| Crystal | Symmetry | Case | Functional | Formation energy E_f [eV] |
|---|---|---|---|---|
| SrZrSe3 | Pnma | neutral Se vacancy, Se-rich | ML-r2SCAN+rVV10 | 3.22 |
| S5 Sc4 Te1 | C2/m | V_S^{0} defect, in the sulfur-rich limit | ML-r²SCAN | 2.54 |
| Al1 Fe1 Ga2 | Cmmm | V_Ga^{0} defect, in the gallium-rich limit | ML-r²SCAN | 1.69 |
| Cu1 Ga1 Ni1 Sr1 | R3m | V_Ni^{0} defect, in the nickel-rich limit | ML-r²SCAN | 0.71 |
| TaPO5 | Cc | neutral O vacancy, O-rich | ML-HSE06 | 4.23 |
| Hf2Al4C5 | R-3m | neutral Al vacancy, Al-rich | ML-r²SCAN | 3.72 |
| La1 O5 Si1 Sm1 | I4/mmm | V_Sm^{0} defect, in the samarium-rich limit | ML-r²SCAN | 14.13 |
| C24H40FeN2O4 | P-1 | neutral Fe vacancy, Fe-rich | ML-r²SCAN | 1.80 |
| O6 Sr1 W2 | Pnma | V_O^{0} defect, in the oxygen-rich limit | ML-r²SCAN | 5.54 |
| Ba2ZrSnO6 | Fm-3m | neutral O vacancy, O-rich | ML-r²SCAN | 5.23 |
| Ga2 Se2 Te1 | I4_1md | V_Ga^{0} defect, in the gallium-rich limit | ML-r2SCAN+rVV10 | 2.98 |
| Ag1 Bi1 Se2 | Pnma | V_Se^{0} defect, in the selenium-rich limit | ML-r2SCAN+rVV10 | 1.64 |
| Nd1 Pd9 Sr2 | P4/mmm | V_Pd^{0} defect, in the palladium-rich limit | ML-r²SCAN | 0.56 |
| Ir3Si | Pnma | neutral Si vacancy, Si-rich | ML-r²SCAN | 3.23 |
| BaIrAs3 | I4mm | neutral Ba vacancy, Ba-rich | ML-r²SCAN | 3.93 |
| Ca1 Mg3 Mo6 N2 | R32 | V_N^{0} defect, in the nitrogen-rich limit | ML-r²SCAN | 3.11 |